Estimates for ideal, clean interfaces

Formula	Method	Remark	Result
Ba2MgWO6(110) (Fm-3m) on Co3O4(110) (Fd-3m)	ML-estimated r²SCAN+rVV10	-	separation work 1.56 J/m2
V2AlC(0001) (P63/mmc) on CsCl(110) (Pm-3m)	ML-estimated r²SCAN+rVV10	this method failed a lab check: work of separation	separation work 0.58 J/m2
Mg(10-10) (P63/mmc) on CaTe(100) (Fm-3m)	ML-estimated r²SCAN+rVV10	this method failed a lab check: work of separation	separation work 0.47 J/m2
VH2(111) (Fm-3m) on Ba5Ta4O15(0001) (P-3m1)	ML-estimated r²SCAN+rVV10	this method failed a lab check: work of separation	separation work 0.4 J/m2
Ta2Ni(101) (I4/mcm) on SnSe(100) (Pnma)	ML-estimated r²SCAN+rVV10	this method failed a lab check: work of separation	separation work 2.59 J/m2
P21/m Pt6Si5(001) on P-3m1 La2O3(0001)	ML-estimated r²SCAN+rVV10	this method failed a lab check: work of separation	separation work 1.61 J/m2
Pm-3m SrTl(111) on P63/mmc Tc(0001)	ML-estimated r²SCAN+rVV10	-	separation work 2.3 J/m2
NiSb(10-11) (P63/mmc) on ZrB2(0001) (P6/mmm)	ML-estimated r²SCAN+rVV10	-	separation work 3.69 J/m2
RuAl(110)/YTaO4(−111) (M′-fergusonite type) interface	ML-estimated r²SCAN+rVV10	this method failed a lab check: a work of adhesion's change between two substrates	ideal work of separation (W_sep) 1.19 J/m2
Ta2C(0001) (P-3m1) on BeO(0001)B (P63mc)	ML-estimated r²SCAN+rVV10	this method failed a lab check: work of separation	separation work 2.1 J/m2
Ti3Ge(110) (I-4) on YCo5(10-10) (P6/mmm)	ML-estimated r²SCAN+rVV10	-	separation work 4.4 J/m2
P4/mcc TaTe4(110) on P21/m TiS3(10-1)	ML-estimated r²SCAN+rVV10	this method failed a lab check: work of separation	separation work 0.27 J/m2
Ta2Ni(110) (I4/mcm) on TlInTe2(100) (I4/mcm)	ML-estimated r²SCAN+rVV10	this method failed a lab check: work of separation	separation work 2.14 J/m2
VN(100) (Fm-3m) on Ge2Sb2Te5(0001) (P-3m1)	ML-estimated r²SCAN+rVV10	this method failed a lab check: work of separation	separation work 0.57 J/m2
Cu3Au(111) (Pm-3m) on Ta4AlC3(0001) (P63/mmc)	ML-estimated r²SCAN+rVV10	-	separation work 3.96 J/m2
NdAlO3(10-14) (R-3c) on ZrSe3(001) (P21/m)	ML-estimated r²SCAN+rVV10	-	separation work 0.52 J/m2
PtCoO2(0001) (R-3m) on Cu(100) (Fm-3m)	ML-estimated r²SCAN+rVV10	-	separation work 5.11 J/m2
Pnma YAlO3(001) on Ama2 Sr2GeSe4(100)	ML-estimated r²SCAN+rVV10	-	separation work 0.74 J/m2
BaCu2O2(001) (I41/amd) on CdS(100) (F-43m)	ML-estimated r²SCAN+rVV10	-	separation work 1.44 J/m2
Fm-3m PaN(100) on Fm-3m YP(100)	ML-estimated r²SCAN+rVV10	-	separation work 1.38 J/m2
Bi2Ir2O7(110) (Fd-3m) on BeSe(110) (F-43m)	ML-estimated r²SCAN+rVV10	this method failed a lab check: work of separation	separation work 1.84 J/m2
P63/mmc Co(10-11) on P21/m Nb2Se3(10-1)	ML-estimated r²SCAN+rVV10	-	separation work 1.64 J/m2
Fm-3m MgS(100) on Pca21 HfO2(100)	ML-estimated r²SCAN+rVV10	-	separation work 1.66 J/m2
Re(10-10) (P63/mmc) on Rb2ZnCl4(011) (Pnma)	ML-estimated r²SCAN+rVV10	this method failed a lab check: work of separation	separation work 0.56 J/m2
TaN(10-11) (P-6m2) on Pt2Si(101) (I4/mmm)	ML-estimated r²SCAN+rVV10	-	separation work 3.71 J/m2
Pnma NiGe(011) on P63/mmc Zr3Al3C5(0001)	ML-estimated r²SCAN+rVV10	-	separation work 2.19 J/m2
Mg(0001)/CaMoO4(112) (scheelite type) interface	ML-estimated r²SCAN+rVV10	this method failed a lab check: a work of adhesion's change between two substrates	ideal work of separation (W_sep) 0.79 J/m2
P63mc InN(10-10) on Pnma SrHfO3(010)	ML-estimated r²SCAN+rVV10	-	separation work 1.67 J/m2
Ce(111)/MoSi2(001) (molybdenum disilicide type) interface	ML-estimated r²SCAN+rVV10	this method has passed no lab check, and failed one on pairs that react	ideal work of separation (W_sep) 3.24 J/m2
Pm-3m HoTl(110) on P-421c Pd4Se(100)	ML-estimated r²SCAN+rVV10	-	separation work 3.58 J/m2
InS(010) (Pnnm) on Sr2NI(10-14) (R-3m)	ML-estimated r²SCAN+rVV10	-	separation work 0.94 J/m2
NbGa3(101) (I4/mmm) on InSb(110) (F-43m)	ML-estimated r²SCAN+rVV10	this method failed a lab check: work of separation	separation work 1.42 J/m2